These calculated values have been blurred a little, so none is exact

| Crystal | Symmetry | Case | Method | Remark | Result |
|---|---|---|---|---|---|
| aluminum nitride | - | O_N-Zr_Al pair | approximate HSE06 | - | (0/−) defect level above the top of the valence band 4.67 eV |
| sinoite (disilicon dinitride oxide) | - | P_Si-P_Si pair | approximate HSE06 | some electrons of P_Si–P_Si(-4) may be the host's own; P_Si–P_Si(-4) may not be converged | (2−/4−) defect level above the top of the valence band 6.27 eV |
| 4H-silicon carbide | - | P_C-Va_Si pair | approximate HSE06 | P_C–v_Si(-1) can rearrange into a lower defect; P_C–v_Si can rearrange into a lower defect | (−/2−) defect level above the top of the valence band 2.92 eV |
| ordered Hf0.5Zr0.5O2 | Pc, no. 7 | La_Zr-La_Zr pair, an ordered alloy | approximate HSE06 | La_Zr–La_Zr(+1) has rearranged away from the named sites; the host may rearrange around La_Zr–La_Zr(+1); a lower state of La_Zr–La_Zr(+1) may be missing; La_Zr–La_Zr(0) has rearranged away from the named sites; the host may rearrange around La_Zr–La_Zr(0) | (+/0) defect level above the top of the valence band 0.68 eV |
| alpha-quartz SiO2 | P3221 | S on O's site next to interstitial K | approximate HSE06 | S_O–K_i(+2) is lower with its parts further apart; S_O–K_i(+1) is lower with its parts further apart | (2+/+) defect level above the top of the valence band 0.08 eV |
| baddeleyite-type hafnium dioxide | - | Ti_Hf-Va_Hf pair | approximate HSE06 | the host may rearrange around Ti_Hf–v_Hf(-2); Ti_Hf–v_Hf(-4) may not be converged; Ti_Hf–v_Hf can rearrange into a lower defect | (2−/4−) defect level above the top of the valence band 1.91 eV |
| silicon | - | Au_Si-Na_i pair | approximate HSE06 | - | (+/0) defect level above the top of the valence band 0.36 eV |
| wurtzite GaN | P63mc | F on N's site next to Ge on Ga's site | approximate HSE06 | - | (3+/+) defect level above the top of the valence band 1.55 eV |
| cubic Sc2O3 | Ia-3 | vacancy of O next to a vacancy of O | approximate HSE06 | - | (4+/3+) defect level above the top of the valence band 2.84 eV |
| monoclinic zirconium oxide | - | Ca_Zr-Ti_Zr pair | approximate HSE06 | the host may rearrange around Ca_Zr–Ti_Zr(+1); a lower state of Ca_Zr–Ti_Zr(+1) may be missing; the host may rearrange around Ca_Zr–Ti_Zr(0) | (+/0) defect level above the top of the valence band 1.05 eV |
| zirconium orthosilicate | I41/amd, no. 141 | Va_O-H_i pair | approximate HSE06 | the atom fills the vacancy | (3+/+) defect level above the top of the valence band 2.41 eV |
| α-aluminium oxide | - | Ca_Al-Zr_Al pair | approximate HSE06 | - | (+/0) defect level above the top of the valence band 1 eV |
| IGZO | P2/m, no. 10 | Al_Ga-F_i pair, an ordered alloy | approximate HSE06 | Al_Ga–F_i(+1) can rearrange into a lower defect; Al_Ga–F_i can rearrange into a lower defect | (2+/+) defect level above the top of the valence band 0.3 eV |
| HfSiO4 | I41/amd | N on O's site next to a vacancy of O | approximate HSE06 | the host may rearrange around N_O–v_O(+7); N_O–v_O(+7) may not be converged; the host may rearrange around N_O–v_O(+6); N_O–v_O(+6) may not be converged | (7+/6+) defect level above the top of the valence band 0 eV |
| germanium | - | N_Ge-H_i pair | approximate HSE06 | N_Ge–H_i(-1) may not be converged; at or just beyond a band edge in HSE06 | (−/2−) defect level above the top of the valence band 0.48 eV |
| zinc(II) oxide | - | S_O-Va_Zn pair | approximate HSE06 | S_O–v_Zn can rearrange into a lower defect | (+/0) defect level above the top of the valence band 1.48 eV |